Surrogate-model predictions

crystal	case	theory	energy barrier for diffusion (excluding formation) [eV]
TiSi2	vacancy-assisted Sn on Si sites (with V_Si), C54	ML-estimated r2SCAN	1.14
Hf0.5Zr0.5O2 in hafnia's polar orthorhombic form, with Hf and Zr in alternate (001) planes	Cr(i) with charge +6	surrogate r2SCAN	2.11